Predictions of a model fitted to DFT for materials that may not exist (not first-principles results):

Task: estimate the ML-DFT-r2SCAN result for hafnium dihydride/InAlAs2(001).
Answer: interfacial energy per unit area (γ_int) 0.7 J m-2

Q: What does ML-DFT-r2SCAN give for AuGa2 on BP(110)?
A: The interfacial energy per unit area (γ_int) is 1.5 J m-2.